# Neural-network predictions

## Sr2GdCu2BiS7 [Ima2]
ML-r2SCAN meta-GGA results
T$_{MFA}$: 10.3 K